Predictions of a model fitted to DFT for possibly hypothetical materials.

Task: estimate the ML-r2SCAN+rVV10 result for a Cu(001)/YF3(001) (β-YF3 structure) stack (remark: this method failed a lab check).
Answer: work of separation 0.66 J/m^2

Q: What does ML-r2SCAN+rVV10 give for V(110) on Ta-ended Ta2N(10−11) (ε-Fe2N structure) (remark: this method failed a lab check)?
A: The work of separation is 4.82 J/m^2.

Q: What does ML-r2SCAN+rVV10 give for a Pb(111)/NaTaO3(120) (orthorhombic perovskite structure) stack (remark: this method failed a lab check)?
A: The work of separation is 0.28 J/m^2.

Task: estimate the ML-r2SCAN+rVV10 result for a Zn(0001)/Ta-ended Ta2N(10−11) (ε-Fe2N structure) stack (remark: this method failed a lab check).
Answer: work of separation 3.40 J/m^2

Task: estimate the ML-r2SCAN+rVV10 result for a CuPd(110)/Al2SiO5(101) (andalusite structure) stack (remark: this method failed a lab check).
Answer: work of separation 0.85 J/m^2

Q: What does ML-r2SCAN+rVV10 give for CuAu(101) on Ca-ended CaTiO3(010) (orthorhombic perovskite structure) (remark: this method failed a lab check)?
A: The work of separation is 0.89 J/m^2.

Q: What does ML-r2SCAN+rVV10 give for a Ba(110)/TiO2-ended BaTiO3(001) (cubic perovskite structure) stack (remark: this method failed a lab check)?
A: The work of separation is 2.20 J/m^2.

Q: What does ML-r2SCAN+rVV10 give for Pd(001) on Ta-ended TaB2(0001) (aluminium diboride structure) (remark: this method failed a lab check)?
A: The work of separation is 5.69 J/m^2.

Task: estimate the ML-r2SCAN+rVV10 result for Fe(110) on YF3(010) (β-YF3 structure) (remark: this method failed a lab check).
Answer: work of separation 0.56 J/m^2

Q: What does ML-r2SCAN+rVV10 give for an Au(111)/Ti-ended Ti2AlN(0001) (211 MAX structure) stack (remark: this method failed a lab check)?
A: The work of separation is 4.45 J/m^2.

Q: What does ML-r2SCAN+rVV10 give for a Ga(010)/C-ended W2C(110) (ζ-Fe2N structure) stack (remark: this method failed a lab check)?
A: The work of separation is 2.19 J/m^2.

Task: estimate the ML-r2SCAN+rVV10 result for a Pt(111)/NbSi2(0001) (C40 structure) stack (remark: this method failed a lab check).
Answer: work of separation 5.08 J/m^2

Task: estimate the ML-r2SCAN+rVV10 result for an Ag(001)/B-ended TaB2(0001) (aluminium diboride structure) stack (remark: this method failed a lab check).
Answer: work of separation 2.22 J/m^2

Q: What does ML-r2SCAN+rVV10 give for a Cd(0001)/IrO2(100) (rutile structure) stack (remark: this method failed a lab check)?
A: The work of separation is 1.94 J/m^2.

Q: What does ML-r2SCAN+rVV10 give for a Pb(111)/ZnGa2O4(001) (spinel structure) stack (remark: this method failed a lab check)?
A: The work of separation is 0.63 J/m^2.

Task: estimate the ML-r2SCAN+rVV10 result for a Pb(001)/In2O3(110) (bixbyite structure) stack (remark: this method failed a lab check).
Answer: work of separation 0.94 J/m^2

Task: estimate the ML-r2SCAN+rVV10 result for a Re(0001)/SnO(001) (litharge structure) stack (remark: this method failed a lab check).
Answer: work of separation 1.66 J/m^2

Q: What does ML-r2SCAN+rVV10 give for a Sb(0001)/Ti-ended CaTiO3(010) (orthorhombic perovskite structure) stack (remark: this method failed a lab check)?
A: The work of separation is 0.41 J/m^2.

Q: What does ML-r2SCAN+rVV10 give for a Cd(0001)/Mo2C(110) (ζ-Fe2N structure) stack (remark: this method failed a lab check)?
A: The work of separation is 2.43 J/m^2.

Q: What does ML-r2SCAN+rVV10 give for a Ti(0001)/W-ended WC(0001) (tungsten carbide structure) stack (remark: this method failed a lab check)?
A: The work of separation is 5.27 J/m^2.

Task: estimate the ML-r2SCAN+rVV10 result for a Na(110)/WB(112) (α-MoB structure) stack (remark: this method failed a lab check).
Answer: work of separation 1.43 J/m^2

Task: estimate the ML-r2SCAN+rVV10 result for a Pd(111)/NiSi(210) (MnP structure) stack (remark: this method failed a lab check).
Answer: work of separation 3.96 J/m^2

Task: estimate the ML-r2SCAN+rVV10 result for a TiN(001)/HfO2(210) (polar orthorhombic hafnia structure) stack (remark: this method failed a lab check).
Answer: work of separation 1.27 J/m^2

Q: What does ML-r2SCAN+rVV10 give for Os(0001) on TiSi-ended Ti5Si3(0001) (Mn5Si3 structure) (remark: this method failed a lab check)?
A: The work of separation is 4.66 J/m^2.

Task: estimate the ML-r2SCAN+rVV10 result for Hf(0001) on W2C(111) (ζ-Fe2N structure) (remark: this method failed a lab check).
Answer: work of separation 4.53 J/m^2

Task: estimate the ML-r2SCAN+rVV10 result for K(110) on Ca-ended CaSnO3(010) (orthorhombic perovskite structure) (remark: this method failed a lab check).
Answer: work of separation 0.47 J/m^2

Task: estimate the ML-r2SCAN+rVV10 result for a Bi(0001)/Ti-ended Ti5Si3(0001) (Mn5Si3 structure) stack (remark: this method failed a lab check).
Answer: work of separation 1.72 J/m^2

Q: What does ML-r2SCAN+rVV10 give for a Rh(111)/Al2O3(11−20) (corundum structure) stack (remark: this method failed a lab check)?
A: The work of separation is 1.54 J/m^2.

Task: estimate the ML-r2SCAN+rVV10 result for a Pb(001)/MgF2(101) (rutile structure) stack (remark: this method failed a lab check).
Answer: work of separation 0.27 J/m^2

Task: estimate the ML-r2SCAN+rVV10 result for a Ni(001)/TaSi2(0001) (C40 structure) stack (remark: this method failed a lab check).
Answer: work of separation 5.14 J/m^2

Task: estimate the ML-r2SCAN+rVV10 result for a CuZn(110)/Li3PO4(110) (lithiophosphate structure) stack (remark: this method failed a lab check).
Answer: work of separation 0.43 J/m^2

Q: What does ML-r2SCAN+rVV10 give for a CoAl(110)/LiTaO3(11−20) (lithium niobate structure) stack (remark: this method failed a lab check)?
A: The work of separation is 1.56 J/m^2.